formula	symmetry	method	remark	result
Fe43Y37Si8Se12 glass	-	ML-r2SCAN	a learned potential made the glass	density 5.49 g/cm^3
C14H15N3	P-1	ML-HSE06	-	predicted band gap 3.60 eV
bilayer LaAgP2Se6	-	ML-r²SCAN+rVV10	this method failed a lab check	separation energy per unit area 0.261 J/m2
NaLi2Rh3O6	C2/m	ML-r2SCAN	-	electron effective mass m* 1.60 m₀
Bi2Mo3O12	Pbcn	ML-r2SCAN	-	static k value 17.1
ordered In0.2Al0.75Ga0.05As (110)	P1	ML-r²SCAN+rVV10	-	surface energy per unit area 0.89 J/m2
AgBiS4O14	I4	ML-r2SCAN	-	hole mass 17.5 m₀
junction between β-Al0.5In0.5GaO3 and β-AlIn0.5Ga0.5O3, pseudomorphic on β-AlGaO3(010)	-	an ML model of a dielectric-dependent hybrid + SOC	this method failed a lab check	hole barrier from the first layer into the second layer 0.27 eV